PtMnSe2O8 (P-1) by ML-r2SCAN meta-GGA → bulk modulus B_0 46.9 GPa
Li5TcN4 (Pmmn) by ML-r²SCAN+rVV10 → bulk modulus B_0 76 GPa
FeY2Si3 (Fmmm) by ML-r2SCAN meta-GGA → bulk modulus B_0 102 GPa
LiRuO3 (R-3c) by ML-r2SCAN meta-GGA → bulk modulus B_0 169 GPa